Surrogate-model predictions

formula, method, remark, result
Pbam Ru5Si3(110) on F-43m AgI(110), estimated r2SCAN+rVV10, this method failed a lab check: work of separation, separation work 1.39 J/m2
film of tantalum nitride (11-20) (P-6m2) on ScNi2(111), estimated r2SCAN+rVV10, -, separation work 3.95 J/m2
tantalum disilicide (10−11)/Al3Sc(111) interface, estimated r2SCAN+rVV10, "this method has passed no lab check, and failed one on pairs that react", ideal work of separation (W_sep) 2.81 J/m2
film of copper dialuminide (101) on BaAgP(0001), estimated r2SCAN+rVV10, this method failed a lab check: work of separation, separation work 0.83 J/m2
film of LaPt2(110) on Ba3SnO(110), estimated r2SCAN+rVV10, -, separation work 1.8 J/m2
film of fcc cobalt(111) on Ba2OTe(001), estimated r2SCAN+rVV10, this method failed a lab check: work of separation, separation work 0.75 J/m2
film of dinickel germanide (100) on FeCo(110), estimated r2SCAN+rVV10, -, separation work 3.5 J/m2
Fm-3m MgO(100) on Fm-3m NaCl(100), estimated r2SCAN+rVV10, -, separation work 0.28 J/m2
CuAu(101) on B-ended YB2(0001) (aluminium diboride structure), estimated r2SCAN+rVV10, "this method has passed no lab check, and failed one on pairs that react", ideal work of separation (W_sep) 3.74 J/m2
film of trititanium aluminide (0001) on tantalum(V) nitride (110), estimated r2SCAN+rVV10, this method failed a lab check: work of separation, separation work 3.42 J/m2
film of tantalum dioxide (100) on praseodymium oxyiodide (001), estimated r2SCAN+rVV10, this method failed a lab check: work of separation, separation work 0.21 J/m2
film of Ta2Se(001) on zinc metagermanate (0001), estimated r2SCAN+rVV10, this method failed a lab check: work of separation, separation work 0.57 J/m2
P4/mmm MnPt(101) on Pm-3m YMg(111), estimated r2SCAN+rVV10, -, separation work 2.84 J/m2
film of zirconium ditelluride (0001) on zinc tin phosphide (110), estimated r2SCAN+rVV10, this method failed a lab check: work of separation, separation work 0.25 J/m2
film of BaMoO3(111) on scandium trialuminide (111), estimated r2SCAN+rVV10, -, separation work 3.23 J/m2
film of hafnium disilicide (001) on titanium disilicide (010) (Cmcm), estimated r2SCAN+rVV10, -, separation work 3.16 J/m2